Estimates for ideal, clean interfaces

Sn(101) [I4$_{1}$/amd]/Al(110) [Fm$\bar{3}$m] junction
functional: ML-estimated r2SCAN+rVV10
work of separation: 1.25 J/m^2

VTc(110) [Pm$\bar{3}$m]/B$_{6}$P(10$\bar{1}$1) [R$\bar{3}$m] junction
functional: ML-estimated r2SCAN+rVV10
remark: this method failed a lab check: work of separation
work of separation: 5.16 J/m^2

HfH$_{2}$(101) [I4/mmm]/Bi$_{2}$O$_{2}$Se(112) [I4/mmm] junction
functional: ML-estimated r2SCAN+rVV10
remark: this method failed a lab check: work of separation
work of separation: 1.34 J/m^2

Cmcm Nb2B3(010) on P-62m Pd2Si(10-10)
functional: ML-estimated r2SCAN+rVV10
work of separation: 3.94 J/m^2

Pm-3m ThRh3(110) on P63/mcm Hf5Ge3(10-10)
functional: ML-estimated r2SCAN+rVV10
work of separation: 5.46 J/m^2

Fd-3m LiZn(100) on Pm-3m HfIr3(100)
functional: ML-estimated r2SCAN+rVV10
work of separation: 3.87 J/m^2

TbZn(111) [Pm$\bar{3}$m]/SrO(100) [Fm$\bar{3}$m] junction
functional: ML-estimated r2SCAN+rVV10
remark: this method failed a lab check: work of separation
work of separation: 1.23 J/m^2

CuTe(001) [Pmmn]/Ti(10$\bar{1}$1) [P6$_{3}$/mmc] junction
functional: ML-estimated r2SCAN+rVV10
work of separation: 2.22 J/m^2

ZrCoBi(100) [F$\bar{4}$3m]/LuNiSb(100) [F$\bar{4}$3m] junction
functional: ML-estimated r2SCAN+rVV10
work of separation: 2.61 J/m^2

Ir(111) [Fm$\bar{3}$m]/BaNb$_{7}$O$_{9}$(001) [P4/mmm] junction
functional: ML-estimated r2SCAN+rVV10
work of separation: 2.04 J/m^2

MoC(10$\bar{1}$0) [P$\bar{6}$m2]/Cu$_{2}$CdSnS$_{4}$(001) [I$\bar{4}$2m] junction
functional: ML-estimated r2SCAN+rVV10
remark: this method failed a lab check: work of separation
work of separation: 1.27 J/m^2

Cu$_{2}$ZnSiS$_{4}$(010) [Pmn2$_{1}$]/LiO(10$\bar{1}$0) [P6$_{3}$/mmc] junction
functional: ML-estimated r2SCAN+rVV10
work of separation: 0.22 J/m^2

LaPt$_{2}$(110) [Fd$\bar{3}$m]/SiGe(110) [F$\bar{4}$3m] junction
functional: ML-estimated r2SCAN+rVV10
remark: this method failed a lab check: work of separation
work of separation: 2.8 J/m^2

interface between RuAl(110) and BeO(10$\bar{1}$0)
functional: ML-estimated r2SCAN+rVV10
remark: this method failed a lab check: a work of adhesion's change between two substrates
work of separation: 1.01 J/m^2

Ag$_{3}$PS$_{4}$(100) [Pmn2$_{1}$]/CaBr$_{2}$(100) [Pnnm] junction
functional: ML-estimated r2SCAN+rVV10
work of separation: 0.46 J/m^2

Al(111) [Fm$\bar{3}$m]/InGaP$_{2}$(112) [P$\bar{4}$m2] [zincblende (110)] junction
functional: ML-estimated r2SCAN+rVV10
remark: this method failed a lab check: work of separation
work of separation: 1.02 J/m^2